{"compound": "I-4 ZnAl2Te4(100)/F-43m SiC(110) heterojunction, fit 3", "method": "ML-r2SCAN+rVV10 with HSE06 band edges", "valence band offset (ZnAl2Te4 relative to SiC) [eV]": 0.9}
{"compound": "P-1 Ca2V2O7(001) on F-43m AgI(111)B", "method": "ML-r2SCAN+rVV10 with HSE06 band edges", "valence band offset (Ca2V2O7 relative to AgI) [eV]": -2.5}